ML-r2SCAN+rVV10 with HSE06 band edges predicts that tetragonal CuAu(001)/cubic YNiBi(100) (remark: this method failed a lab check) has a Schottky barrier to the conduction band of 0.2 eV.

ML-r²SCAN gives Al$_{13}$Au$_{9}$Y$_{4}$ [P-6m2] a ΔH$_{f}$ of -0.7 eV atom⁻¹.

ML-r2SCAN+U gives Ba10SrTe4PbO24 [P2/m] (at 300 K) a lattice thermal conductivity κ$_{l}$ in the absence of isotopic disorder of 0.9 W/mK.

ML-r2SCAN+rVV10 gives Se$_{7}$Zn$_{6}$ [I-4] (temperature: 300) a κ$_{L}$ (avg., isotopically pure, 300 K, r2SCAN-BTE) of 11 W/mK.

ML-r²SCAN gives ordered Mg$_{0.5}$Zn$_{0.5}$RhGa [P-3m1] a bulk modulus of 141 GPa.

ML-HSE predicts that Ga$_{2}$InP$_{3}$SZn [Pm] has a predicted bandgap of 2.1 eV.

ML-r2SCAN+rVV10 gives Mo$_{11}$NaSbW$_{9}$(001) surface [P4/nmm] a γ$_{surf}$ of 0.4 J/m2.

ML-r²SCAN gives As$_{2}$CuP [I-42d] an electron effective mass of 0.3 mₑ.

ML-r²SCAN predicts that Ce$_{2}$Ga$_{2}$In [P4/mbm] has a predicted bandgap of 0.0 eV.

ML-r2SCAN+rVV10 predicts that Cs$_{7}$In$_{2}$Pb$_{15}$Rb$_{7}$Sb$_{14}$Te$_{4}$ [R3m] has a modulus of elasticity in shear of 13 GPa.

ML-r2SCAN+rVV10 predicts that bilayer NbCoSe$_{2}$ (remark: this method failed a lab check) has a work of adhesion of 0.36 J/m2.

ML-r²SCAN gives Ca$_{2}$N$_{4}$RbRe(120) surface [Pmn2$_{1}$] an ionization potential (IP) of 2.9 eV.

ML-r2SCAN with HSE06's shift predicts that non-crystalline Se$_{0.67}$Sb$_{0.19}$Ge$_{0.14}$ (remark: a learned potential made the glass; this method failed a lab check) has a predicted Tauc-plot optical bandgap of 1.6 eV.

ML-r²SCAN predicts that Sr2CoGa4Ge2 [I4/mmm] has a ΔH$_{f}$ of -0.4 eV atom⁻¹.

ML-r²SCAN predicts that C$_{2}$GdNaO$_{6}$ [Pmc2$_{1}$] has an electron effective mass of 20 mₑ.

ML-r2SCAN+rVV10 with HSE06 band edges predicts that the matlockite-structured LaOCl(001)–Re(0001) interface has a Schottky barrier to the conduction band of 1.7 eV.

ML-r²SCAN gives zinc-blende MgS(100) surface (from the bulk band edges) an ionization potential (IP) of 6.3 eV.

ML-r2SCAN+rVV10 predicts that glassy Si-Zn-Al-Sn-O (cation ratio Si:Zn:Al:Sn = 39:32:15:14) (remark: a learned potential made the glass) has a gravimetric density of 3.9 g/cm3.

ML-r2SCAN and r2SCAN+rVV10 predicts that Al$_{4}$Co$_{2}$O$_{9}$ [P-3] has a static k value of 10.

ML-r²SCAN gives a neutral oxygen-site vacancy in O$_{7}$Te$_{2}$W [Pmn2$_{1}$] (O-rich) a defect formation energy of 2.7 eV.

ML-r2SCAN+rVV10 predicts that GaGe$_{2}$P(10-12) surface [P6$_{3}$/mmc] has a workfunction of 4.8 eV.

ML-r²SCAN predicts that N$_{16}$VW$_{7}$Y$_{8}$ [C2/m] has a modulus of elasticity in shear of 155 GPa.

ML-r2SCAN+U gives MgO$_{3}$Zr(010) surface [Pnma] (from the bulk band edges) an ionization potential (IP) of 6.1 eV.

ML-r2SCAN+rVV10 predicts that bilayer TaPt$_{2}$Te$_{3}$ (remark: this method failed a lab check) has a work of adhesion of 0.38 J/m2.